- TiSi on N-terminated diamond(001): ML-r²SCAN with HSE06 band edges (remark: this method failed a lab check) Schottky barrier Φ_n 3.35 eV
- As4CdGe2Mg in I-4, no. 82, germanium vacancy defect, in the growth that favours it most: ML-r²SCAN+rVV10 with HSE06 band edges (remark: further charges may be stable) formation energy with the Fermi level at midgap 1.74 eV